Machine-learning estimates, not calculations

Im-3m W(111) on I4/mcm V5Si3(110) was studied in ML-estimated r2SCAN+rVV10, where its work of separation equals 5.1 J/m².
Within ML-estimated r2SCAN+rVV10, cubic YP(100) grown on trigonal HfTe$_2$(0001) is found to have a work of separation of 0.5 J/m².
Within ML-estimated r2SCAN+rVV10, cubic Cs(110) grown on cubic LiZnN(110) (remark: this method failed a lab check: work of separation) is found to have a work of separation of 0.4 J/m².
Within ML-estimated r2SCAN+rVV10, tetragonal TaRu(101) grown on orthorhombic AlGaN$_2$(010) [wurtzite (10-10)] (remark: this method failed a lab check: work of separation) is found to have a work of separation of 3.2 J/m².
hexagonal MoP(10-11) grown on hexagonal Y$_5$Ge$_3$(10-10) was studied in ML-estimated r2SCAN+rVV10, where its work of separation equals 3.4 J/m².
Within ML-estimated r2SCAN+rVV10, hexagonal WS$_2$(0001) grown on hexagonal YSF(0001) is found to have a work of separation of 0.2 J/m².
Within ML-estimated r2SCAN+rVV10, rhombohedral Ni$_3$C(11-23) grown on tetragonal Ba$_4$Sb$_2$O(001) (remark: this method failed a lab check: work of separation) is found to have a work of separation of 1.5 J/m².
cubic Si(100) grown on orthorhombic Rb$_2$Se$_3$(010) was studied in ML-estimated r2SCAN+rVV10, where its work of separation equals 0.8 J/m².
orthorhombic PdSi(101) grown on cubic ZnSe(111)A was studied in ML-estimated r2SCAN+rVV10 (remark: this method failed a lab check: work of separation), where its work of separation equals 0.9 J/m².
Fm-3m Cu(111) on Cc Cu2SiSe3(010) was studied in ML-estimated r2SCAN+rVV10 (remark: this method failed a lab check: work of separation), where its work of separation equals 1.6 J/m².
Within ML-estimated r2SCAN+rVV10, cubic Ag(111) grown on hexagonal LiPd(10-10) is found to have a work of separation of 2.4 J/m².
Within ML-estimated r2SCAN+rVV10, a film of Ce(111) on thortveitite-structured Y$_2$Si$_2$O$_7$(110) (remark: this method failed a lab check: a work of adhesion's change between two substrates) is found to have a work of separation of 1.3 J/m².
Within ML-estimated r2SCAN+rVV10, cubic PtAl(100) grown on tetragonal CoPt(100) is found to have a work of separation of 3.1 J/m².
Within ML-estimated r2SCAN+rVV10, cubic K(110) grown on tetragonal Ba$_3$SiO$_5$(112) (remark: this method failed a lab check: work of separation) is found to have a work of separation of 0.5 J/m².
Within ML-estimated r2SCAN+rVV10, I4/mmm Bi2O2Se(103) on Pnma LaAsTe(001) is found to have a work of separation of 1 J/m².
Within ML-estimated r2SCAN+rVV10, R-3c Ga2O3(01-12) on F-43m BeS(110) is found to have a work of separation of 1.6 J/m².